Surrogate-model predictions

- Sr(001) on Mo2N(100) (anti-anatase structure): ML-predicted r2SCAN+rVV10 (remark: this method has passed no lab check, and failed one on pairs that react) reversible work per unit area to separate the interface into two free surfaces 1.5 J m⁻²
- hexagonal Ti2GaN(0001)/hexagonal MgB2(10-11) interface: ML-predicted r2SCAN+rVV10 work per unit area to separate the interface into two free surfaces 4.04 J m⁻²
- monoclinic ZrS3(001)/tetragonal NiSi3P4(102) interface: ML-predicted r2SCAN+rVV10 work per unit area to separate the interface into two free surfaces 0.27 J m⁻²
- monoclinic Pt6Si5(001)/trigonal BiPO4(10-10) interface: ML-predicted r2SCAN+rVV10 (remark: this method failed a lab check: work of separation) work per unit area to separate the interface into two free surfaces 1.36 J m⁻²
- cubic LiBr(100)/cubic Cu3TaSe4(100) interface: ML-predicted r2SCAN+rVV10 work per unit area to separate the interface into two free surfaces 0.58 J m⁻²
- P6422 TaSi2(0001) on P-3m1 Sb2Te(0001): ML-predicted r2SCAN+rVV10 work per unit area to separate the interface into two free surfaces 1.29 J m⁻²
- orthorhombic IrGe(001)/rhombohedral PdCoO2(0001) interface: ML-predicted r2SCAN+rVV10 work per unit area to separate the interface into two free surfaces 4.01 J m⁻²
- trigonal Ni2In3(01-11)/hexagonal Ti5Si3(0001) interface: ML-predicted r2SCAN+rVV10 work per unit area to separate the interface into two free surfaces 2.83 J m⁻²
- hexagonal Ru(0001)/orthorhombic OsAs2(010) interface: ML-predicted r2SCAN+rVV10 (remark: this method failed a lab check: work of separation) work per unit area to separate the interface into two free surfaces 3.22 J m⁻²
- tetragonal TaP(103)/cubic BaF2(111) interface: ML-predicted r2SCAN+rVV10 (remark: this method failed a lab check: work of separation) work per unit area to separate the interface into two free surfaces 0.7 J m⁻²
- Fm-3m GeTe(100) on C2221 BaNb2O6(010): ML-predicted r2SCAN+rVV10 work per unit area to separate the interface into two free surfaces 0.48 J m⁻²
- orthorhombic Ca2Sn(001)/rhombohedral NaYS2(0001) interface: ML-predicted r2SCAN+rVV10 work per unit area to separate the interface into two free surfaces 0.62 J m⁻²
- monoclinic ZrTe3(10-1)/orthorhombic Ca2SiO4(100) interface: ML-predicted r2SCAN+rVV10 (remark: this method failed a lab check: work of separation) work per unit area to separate the interface into two free surfaces 0.51 J m⁻²
- Cmcm SrSn(111) on P63/mmc Nb2AlC(0001): ML-predicted r2SCAN+rVV10 work per unit area to separate the interface into two free surfaces 2.46 J m⁻²
- Sc(0001) deposited on TaN-terminated Ta2N(−12−11) (ε-Fe2N structure): ML-predicted r2SCAN+rVV10 (remark: this method has passed no lab check, and failed one on pairs that react) reversible work per unit area to separate the interface into two free surfaces 3.72 J m⁻²
- cubic SrPd2(111)/cubic LuPd(111) interface: ML-predicted r2SCAN+rVV10 work per unit area to separate the interface into two free surfaces 2.43 J m⁻²